Output of a DFT surrogate for possibly hypothetical materials (not simulated directly)

With ML-r2SCAN+rVV10, we obtain for the (110) surface of La14Ga5Ge7 (Cmc21) a surface energy of 1.07 J/m2. Calculations on the point defect V$_\text{Hf}$[0] in rhombohedral Hf$_{2}$AgSn$_{2}$Se$_{4}$S$_{4}$ (R-3m) (Hf-rich limit) with ML-DFT-r2SCAN yield a formation energy of 6.40 eV.